Crystal & Space group & System & Functional & Remark & Result \\
\hline
Ac3PbC & Pm-3m & - & ML-r2SCAN & - & predicted band gap 0.0 eV \\
Y3CoN4 & Cm & (31-3)-oriented surface & ML-r2SCAN & - & ionization potential 3.3 eV \\
C14H11F6N2OP & P-1 & - & ML-r2SCAN and r2SCAN+rVV10 & - & static permittivity 3.8 \\
interface between K (110) and Ru-terminated RuSi (111) & - & - & ML-r2SCAN+rVV10 & this method failed a lab check & work of separation 1.3 J/m² \\
ordered Cs1.5K0.5LiFeF6 & Pn-3m & - & ML-r2SCAN, quasi-harmonic to first order & - & mean linear thermal expansion at 300 K by r2SCAN 36 10⁻⁶/K \\
interface between Re (0001) and WSi2 (110) & - & - & ML-r2SCAN+rVV10 & this method failed a lab check & work of separation 5.1 J/m² \\
AlGaN2 (010) [Pmc2_1] [wurtzite (10-10)]/CdS (100) [F-43m] interface & - & - & ML-r2SCAN+rVV10 with HSE06 band edges & - & valence offset (film less substrate) -0.4 eV \\
CaAl2SN2 & Cmc2_1 & - & ML-HSE06 & - & energy of formation -1.5 eV per atom \\
ScZrCu2As3 & R3m & - & ML-r2SCAN & - & energy of formation -0.8 eV per atom \\
Hf2Au & C2/m & (001)-oriented surface & ML-r2SCAN & - & work function 4.3 eV \\
a-HfO2 with a crystalline MoOs metal gate & - & - & ML-r2SCAN & a learned potential made the glass; this method failed a lab check & effective work function 4.3 eV \\
NbAu2 (11-20) [P6/mmm] covered by B4C (010) [Cm] & - & - & ML-r2SCAN+rVV10 & this method failed a lab check & work of separation 3.9 J/m² \\
WN (10-12) [P-6m2]/NaBr (100) [Fm-3m] Schottky contact & - & - & ML-r2SCAN+rVV10 with HSE06 band edges & this method failed a lab check & electron barrier 1.2 eV \\
C9H7LiO7 & P-1 & - & ML-r2SCAN+rVV10 & - & mean electron mass 6 electron masses \\
Cs2CoBr5 & P4/mmm & - & ML-r2SCAN & - & predicted band gap 0.4 eV \\
MgGeO3 (110) [C2/c] covered by Ti3InN (110) [Pm-3m] & - & - & ML-r2SCAN+rVV10 & this method failed a lab check & work of separation 2.6 J/m² \\